Estimates, from a fitted model

ML-estimated band-gap energy [eV]:
Ti4.75V0.25O9, 1.19
Y1.98Eu0.02O2S, 4.74
ErIn3Se6, 1.18
BiOBr0.34I0.66, 1.82
Na2ZnSnSe4, 2.05
In0.43Ga0.57Bi0.0318Sb0.9682, 0.32
Eu2.2Sn0.8Ag2Ge2Se8, 1.86
NaTaTeO5, 3.84
K0.3Rb2.7B6ClO10, 6.79
CsW3Br3Cl3.85O0.15, 2.24
KTbSrS3, 3.71
Mg0.7Cd0.3Te, 2.72
Cd0.768Hg0.032In2.1Ag0.1Te4, 0.98
Ag1 O2 Sb1, 2.56
Al0.53In0.47P, 2.32
Mo1 O7 W1 Zn2, 2.51